Predictions of a model fitted to DFT (not simulated directly):

When thallium vacancy diffusion in Tl<sub>2</sub>Bi<sub>2</sub>Se<sub>3</sub>O<sub>9</sub>F<sub>2</sub> in Cm (ion charge: 1, path: the easiest) is calculated with ML-HSE06 on a learned potential's paths, the activation barrier for hopping is 0.75 eV.

We ran ML-r²SCAN+U+rVV10 on CePbKBr<sub>6</sub> in P-31c and found that its hole mass is 32.4 m₀.

We ran ML-r²SCAN+rVV10 on the (10-1) surface of CsRbRe4O8F14 in P2/c and found that its valence band maximum below the vacuum level is 8.64 eV.

We ran ML-r²SCAN+U+rVV10 on CoTlNaBr<sub>4</sub> in R32 and found that its average electron effective mass is 21.4 m₀.